Approximate values from a learned model for known or invented materials (not simulated directly):

Within ML-r2SCAN+rVV10, a (100) slab of Nb2SrF12 (Cc, monoclinic) (from the bulk band edges) is found to have an ionization energy of 10.70 eV. The (011) surface of C16H17NO (P21) (from the bulk band edges) was studied in ML-HSE06, where its ionization energy equals 5.88 eV. Within ML-r2SCAN+rVV10, a (11-20) slab of magnesium sulfide (MgS) (R3m, rhombohedral) (from the bulk band edges) is found to have an ionization energy of 6.87 eV. A (0001) slab of BiTlO3 (R-3, rhombohedral) (from the bulk band edges) was studied in ML-r2SCAN, where its ionization energy equals 5.12 eV. The (210) surface of Na3GaSb4 (P-43m) (from the bulk band edges) was studied in ML-r2SCAN+rVV10, where its ionization energy equals 3.93 eV. Within ML-HSE06, a (110) slab of Ti2Sr5Si3O15 (P222, orthorhombic) (from the bulk band edges) is found to have an ionization energy of 6.88 eV. A (0001) slab of Ca3Sr3S2O4 (P-3m1, trigonal) (from the bulk band edges) was studied in ML-r2SCAN+rVV10, where its ionization energy equals 4.56 eV. A (11-1) slab of C13H13ClO5 (C2, monoclinic) (from the bulk band edges) was studied in ML-r2SCAN, where its ionization energy equals 5.98 eV. Within ML-HSE06, a (001) slab of CuSiF6·4H2O (P2_1/c, monoclinic) (from the bulk band edges) is found to have an ionization energy of 8.35 eV. The (11-22) surface of Cd6Si2S5O5 (P31m) (from the bulk band edges) was studied in ML-HSE06, where its ionization energy equals 6.71 eV. A (110) slab of chalcopyrite silver gallium telluride (from the bulk band edges) was studied in ML-HSE06, where its ionization energy equals 5.37 eV. A (230) slab of CrZnBa2N4 (Pmn2_1, orthorhombic) (from the bulk band edges) was studied in ML-r2SCAN, where its ionization energy equals 2.69 eV. Within ML-HSE06, a (001) slab of TaZrYN4 (P-42m, tetragonal) (from the bulk band edges) is found to have an ionization energy of 5.29 eV. A (10-10) slab of CuMnRbF8 (P6_3, hexagonal) (from the bulk band edges) was studied in ML-r2SCAN+U, where its ionization energy equals 8.92 eV. Within ML-HSE06, a (010) slab of Co3LaO6 (Cmcm, orthorhombic) (from the bulk band edges) is found to have an ionization energy of 4.73 eV. Within ML-HSE06, the (100) surface of LiSrGaS3 (Pnma) (from the bulk band edges) is found to have an ionization energy of 6.26 eV. A (100) slab of CuBiSrSe3 (P2_1/m, monoclinic) (from the bulk band edges) was studied in ML-HSE06, where its ionization energy equals 4.75 eV. A (0001) slab of CdCaTe2 (P-3c1, trigonal) (from the bulk band edges) was studied in ML-r2SCAN, where its ionization energy equals 5.52 eV. Within ML-r2SCAN, a (010) slab of TaTiAlN4 (I2_12_12_1, orthorhombic) (from the bulk band edges) is found to have an ionization energy of 5.24 eV. Within ML-HSE06, the (001) surface of GeBi2Sb2WO12 (C2) (from the bulk band edges) is found to have an ionization energy of 6.43 eV. Within ML-HSE06, the (010) surface of BaSeCl (Immm) (from the bulk band edges) is found to have an ionization energy of 5.38 eV. Within ML-r2SCAN+rVV10, a (010) slab of AgRb2As (Cmcm, orthorhombic) (from the bulk band edges) is found to have an ionization energy of 2.11 eV. A (110) slab of HfSr2GeO6 (I4/m, tetragonal) (from the bulk band edges) was studied in ML-r2SCAN, where its ionization energy equals 5.35 eV. Within ML-r2SCAN+rVV10, a (114) slab of Zn3CaTe4 (P-4m2, tetragonal) (from the bulk band edges) is found to have an ionization energy of 5.31 eV.